Estimated by a model fitted to DFT

compound  system  theory  fixed-charge binding energy (q = +1) [eV]
rutile SnO2  Ag_Sn-Si_O complex  estimated HSE06  5.34